Rough figures, taken from calculations and perturbed at random

approximate HSE06 predicts that a nearest-neighbor pair of substitutional N on the O sublattice and an Al atom occupying a Sc site in bixbyite Sc2O3 has a +2/0 level relative to the VBM of 2.26 eV.
approximate HSE06 predicts that substitutional B on the Be sublattice next to a Li atom occupying a Be site in α-BeO (remark: some electrons of B_Be–Li_Be(-4) may be the host's own; B_Be–Li_Be(-4) may not be converged) has a ε(-2/-4) referenced to the valence band edge of 9.15 eV.
approximate HSE06 predicts that the Si_Zr-H_i complex in monoclinic ZrO2 has a thermodynamic +1/-1 level above the valence band of 3.81 eV.
approximate HSE06 predicts that F on S's site next to a vacancy of Mo in 2H-MoS2 has a position of the -1/-2 level above the VBM of 1.21 eV.
approximate HSE06 predicts that the V_Ca-V_F pair in CaF2 [Fm-3m] (remark: the host may rearrange around v_Ca–v_F(+2); a lower state of v_Ca–v_F(+2) may be missing; the host may rearrange around v_Ca–v_F(+1)) has a +2/+1 level, VBM-referenced of 0.79 eV.
approximate HSE06 gives the N_C-Si_C complex in diamond a 0/-1 thermodynamic level (from VBM) of 4.89 eV.
approximate HSE06 gives a nearest-neighbor pair of a N_O substitution and substitutional Hf on the La sublattice in hexagonal La2O3 [P-3m1] (remark: Hf_La–N_O(+5) may not be converged) a transition level for +5/+3 relative to the VBM of 1.78 eV.
approximate HSE06 predicts that the N-on-P substitution adjacent to S on the P sublattice in zinc-blende GaP (remark: the host may rearrange around N_P–S_P(-1)) has a transition level for +1/-1 relative to the VBM of 1.74 eV.
approximate HSE06 predicts that the Mg_Hf-Cu_i pair in monoclinic HfO2 has a transition level above valence band (-1/-3) of 5.12 eV.
approximate HSE06 gives one F atom in place of a host O atom immediately neighbouring one P atom in place of a host Si atom in hafnon, HfSiO4 (remark: some electrons of F_O–P_Si(-6) may be the host's own; F_O–P_Si(-6) may not be converged; the host may rearrange around F_O–P_Si(-6)) a location of ε(-4/-6) above the valence band edge of 7.07 eV.
approximate HSE06 predicts that O on C's site next to interstitial N in 4H-SiC [P63mc] (remark: O_C–N_i(+1) can rearrange into a lower defect; O_C–N_i(0) can rearrange into a lower defect; O_C–N_i can rearrange into a lower defect) has a (+1/0) level measured from the valence band maximum of 2.09 eV.
approximate HSE06 gives nitrogen substituting for oxygen next to a W_Hf substitution in Hf0.5Zr0.5O2 in hafnia's polar orthorhombic form, with Hf and Zr in alternate (001) planes (remark: some electrons of N_O–W_Hf(-4) may be the host's own; a level of N_O–W_Hf may be missing) a position of the -3/-4 level above the VBM of 5.33 eV.
approximate HSE06 gives Zr substituting for Al beside substitutional C on the O sublattice in α-Al2O3 (remark: C_O–Zr_Al(-2) is lower with its parts further apart; C_O–Zr_Al(-2) has rearranged away from the named sites; the host may rearrange around C_O–Zr_Al(-2); C_O–Zr_Al(-3) has rearranged away from the named sites; the host may rearrange around C_O–Zr_Al(-3)) a transition level above valence band (-2/-3) of 8.11 eV.
approximate HSE06 predicts that Al at a site normally held by Zn as a nearest neighbour of the V_Zn defect in wurtzite ZnO [P63mc] has a thermodynamic 0/-1 level above the valence band of 0.48 eV.
approximate HSE06 predicts that Mg on the Al sublattice next to Hf on the Al sublattice in wurtzite AlN has a transition level above valence band (0/-1) of 4.84 eV.
approximate HSE06 predicts that Sc at a Ce site in fluorite CeO2 (remark: the host may rearrange around Sc_Ce(+1)) has an energy of the +1/-1 transition above the valence band top of 0.87 eV.
approximate HSE06 predicts that interstitial H and an extra H atom between lattice sites side by side in beta-Si3N4 [P63/m] has a 0/-2 ionization level above the VBM of 5.42 eV.
approximate HSE06 predicts that Mg at a site normally held by Ti paired with a vacancy left by a missing O atom at nearest-neighbour distance in antiferrodistortive SrTiO3 (remark: sensitive to the host's soft mode; the perfect host can distort, which the reference lacks; the host may rearrange around Mg_Ti–v_O(+2)) has a +2/0 level relative to the VBM of 0.32 eV.
approximate HSE06 predicts that a vacant Zn site as a nearest neighbour of Ag on the Zn sublattice in zinc-blende ZnS (remark: the host may rearrange around Ag_Zn–v_Zn(0); Ag_Zn–v_Zn can rearrange into a lower defect) has a 0/-1 thermodynamic level (from VBM) of 0.6 eV.
approximate HSE06 gives one C atom in place of a host Si atom directly beside one N atom in place of a host Si atom in diamond cubic Si a 0/-1 ionization level above the VBM of 0.3 eV.
approximate HSE06 gives one Ga atom in place of a host Ge atom and the Al_Ge substitutional defect side by side in rutile GeO2 a -1/-2 charge-state transition energy above the VBM of 0.65 eV.
approximate HSE06 gives C on O's site next to F on O's site in bixbyite In2O3 (remark: C_O–F_O(+7) may not be converged; the host may rearrange around C_O–F_O(+5); C_O–F_O(+5) may not be converged) a +7/+5 charge-state transition energy above the VBM of 0.66 eV.
approximate HSE06 predicts that a complex of C at an O site and S substituting for O in beta-Ga2O3 (remark: at or just beyond a band edge in HSE06) has a position of the 0/-2 level above the VBM of 4.2 eV.
approximate HSE06 gives an O atom occupying a N site paired with a V_B vacancy in h-BN an energy of the -1/-2 transition above the valence band top of 3.85 eV.
approximate HSE06 predicts that N on the O sublattice directly beside the B-on-Si substitution in α-quartz SiO2 (remark: B_Si–N_O(+3) may not be converged; B_Si–N_O(+2) has rearranged away from the named sites; the host may rearrange around B_Si–N_O(+2); the host may rearrange around B_Si–N_O(+3)) has a transition level above valence band (+3/+2) of -0.12 eV.
approximate HSE06 predicts that As substituting for N next to a C atom occupying a N site in wurtzite GaN has an energy of the +3/+2 transition above the valence band top of -0.08 eV.
approximate HSE06 gives a vacancy of Mg next to interstitial H in B1 MgO a ε(-1/-3) referenced to the valence band edge of 6.7 eV.
approximate HSE06 predicts that P on In's site next to P on In's site in zinc-blende InP [F-43m] has a +2/0 ionization level above the VBM of 0.76 eV.
approximate HSE06 gives N on Se's site next to a vacancy of Se in 2H-WSe2 a transition level above valence band (0/-1) of 1.17 eV.
approximate HSE06 gives a vacancy of Al next to interstitial H in rhombohedral LaAlO3 (remark: at or just beyond a band edge in HSE06) a -2/-4 ionization level above the VBM of 5.08 eV.
approximate HSE06 predicts that the nitrogen vacancy next to a silicon vacancy in Si2N2O [Cmc21] (remark: v_N–v_Si(-1) can rearrange into a lower defect; v_N–v_Si can rearrange into a lower defect) has a 0/-1 charge-state transition energy above the VBM of 2.14 eV.